Approximate values from a learned model for known or invented materials (not first-principles results):

* Rb2Sn2(NH3) (space group P2_1/c): ML-r2SCAN+rVV10 cohesive energy 3.0 eV/atom
* CaPbW2O8 (calcium lead tungsten oxide) (space group I-4): ML-r2SCAN meta-GGA cohesive energy 6.1 eV/atom
* Ti4ZnN2 (titanium zinc nitride) (space group P6_3/mmc): ML-r2SCAN meta-GGA cohesive energy 5.5 eV/atom
* Sc6Zr2N7 (scandium zirconium nitride) (space group Fm-3m): ML-r2SCAN meta-GGA cohesive energy 6.7 eV/atom
* BeNa2Br4 (beryllium sodium bromide) (space group P2_1/m): ML-r2SCAN+rVV10 cohesive energy 3.2 eV/atom
* CaLa6Ga4SnPd2 (space group I4/mmm): ML-r2SCAN meta-GGA cohesive energy 4.2 eV/atom
* Ir2TeO7 (space group Cmmm): ML-r2SCAN+rVV10 cohesive energy 4.6 eV/atom
* Li2Ba2NpI6 (lithium barium neptunium iodide) (space group P-3): ML-r2SCAN+rVV10 cohesive energy 3.5 eV/atom